Estimates for ideal, clean interfaces

Q: What does ML-r²SCAN+rVV10 give for the hexagonal TiSe (10-10)/spinel MgIn$_2$S$_4$ (100) interface (remark: this method failed a lab check: work of separation)?
A: The separation work is 1.2 J/m2.

Task: estimate the ML-r²SCAN+rVV10 result for W(110) on Si-ended Mo5Si3(110) (W5Si3 structure) (remark: this method has passed no lab check, and failed one on pairs that react).
Answer: ideal work of separation (W$_{sep}$) 4.3 J/m2

Q: What does ML-r²SCAN+rVV10 give for the monoclinic Pb$_2$O$_3$ (10-1)/cubic NaCl (100) interface?
A: The separation work is 0.4 J/m2.

Task: estimate the ML-r²SCAN+rVV10 result for F-43m BeTe(110) on Pnnm InS(100).
Answer: separation work 0.3 J/m2

Task: estimate the ML-r²SCAN+rVV10 result for the monoclinic Nb$_2$Se (001)/orthorhombic Ba$_2$ZnSb$_2$ (010) interface (remark: this method failed a lab check: work of separation).
Answer: separation work 0.7 J/m2

Q: What does ML-r²SCAN+rVV10 give for the hexagonal Ru (10-10)/cubic CoSi$_2$ (111) interface?
A: The separation work is 4.4 J/m2.

Task: estimate the ML-r²SCAN+rVV10 result for the B2 HoRh (110)/monoclinic Sb$_2$AsS$_2$ (20-1) interface (remark: this method failed a lab check: work of separation).
Answer: separation work 2 J/m2

Q: What does ML-r²SCAN+rVV10 give for Co (0001) deposited on Ti$_2$N (111) (remark: this method has passed no lab check, and failed one on pairs that react)?
A: The ideal work of separation (W$_{sep}$) is 3.6 J/m2.

Task: estimate the ML-r²SCAN+rVV10 result for Pm-3m LaSn3(110) on Fm-3m NdS(100).
Answer: separation work 1.1 J/m2

Q: What does ML-r²SCAN+rVV10 give for Pm-3m Ni3Si(110) on R-3m RbTbSe2(10-11) (remark: this method failed a lab check: work of separation)?
A: The separation work is 1.3 J/m2.

Q: What does ML-r²SCAN+rVV10 give for the CsCl-type YbIn (110)/orthorhombic Ni$_2$Ge (100) interface?
A: The separation work is 2.7 J/m2.

Q: What does ML-r²SCAN+rVV10 give for R-3m Bi4Se3(0001) on I4/mmm Ba4As2O(110) (remark: this method failed a lab check: work of separation)?
A: The separation work is 0.5 J/m2.